Surrogate-model predictions

We ran ML-estimated DFT-HSE06 on interstitial Be neighboring interstitial Zn (Be_i–Zn_i) in zinc monoxide and found that its pair binding energy (Be_i[2+] + Zn_i[2+] + 2 e⁻ ⇌ (Be_i-Zn_i)[2+], isolated defects minus complex) is -0.55 eV. We ran ML-DFT-HSE06 on a Zr vacancy defect neighboring interstitial Mn (Vac_Zr–Mn_i) in baddeleyite (zirconium(IV) oxide) (remark: shallow levels aren't counted) and found that its (3-/4-) transition level above the valence band is 4.97 eV. When substitutional Zn on the C site neighboring interstitial O (Zn_C–O_i) in 4H-carborundum is calculated with ML-estimated DFT-HSE06 (remark: shallow levels aren't counted), the (2+/+) double donor level above the valence band is 0.49 eV. When substitutional Li on the Al site neighboring substitutional Sn on the Al site (LiAl–SnAl) in corundum (aluminum(III) oxide) is calculated with estimated DFT-HSE06 (remark: shallow levels aren't counted), the (-/3-) transition level above the valence band is 6.71 eV. When substitutional Si on the Ga site neighboring substitutional Te on the O site (SiGa–TeO) in monoclinic gallium sesquioxide is calculated with ML-DFT-HSE06 (remark: shallow levels aren't counted), the (3+/+) transition level above the valence band is 1.2 eV. We ran ML-DFT-HSE06 on substitutional Br on the O site neighboring substitutional W on the Hf site (BrO–WHf) in m-hafnium(IV) oxide (remark: shallow levels aren't counted) and found that its (2+/+) double donor level above the valence band is 3.08 eV. We ran estimated DFT-HSE06 on substitutional Li on the Ga site neighboring interstitial Ni (Li_Ga–Ni_i) in gallium mononitride and found that its pair binding energy (Fermi level in the middle of the gap, isolated defects minus complex) is 2.56 eV. When substitutional Na on the Si site neighboring interstitial Be (Na_Si–Be_i) in α-quartz silicon(IV) oxide (space group P3221) is calculated with surrogate DFT-HSE06, the pair binding energy (Na_Si[3-] + Be_i[2+] ⇌ (Na_Si-Be_i)[-], isolated defects minus complex) is 4.85 eV.